Q: What does ML-HSE06 hybrid DFT give for iron incorporated on the oxygen sublattice (Fe_O) in SrN2O6 (Pa-3, #205) (remark: further charges may be stable)?
A: The acceptor ionization energy (0/−) is 4.7 eV.

Task: estimate the ML-DD-RSH-CAM result for lithium incorporated on the magnesium sublattice (Li_Mg) in MgSiN2 (Pna21, #33) (remark: further charges may be stable).
Answer: acceptor ionization energy (0/−) 1.5 eV